Surrogate-model predictions

formula, method, ideal work of separation [J/m^2]
Cmcm SrSn(001) on Pm-3m MgAu(110), ML-r²SCAN+rVV10, 1.28